Machine-learning estimates for possibly hypothetical materials (not calculations):

C4H18Ba2Cl4O8 (P21/c) by ML-r²SCAN+rVV10 shifted to the HSE06 gap => onset of direct absorption at 1 per μm 7.04 eV
LiPbF₃ (R3c, No. 161) by ML-r²SCAN shifted to the HSE06 gap => onset of direct absorption at 1 per μm 5.95 eV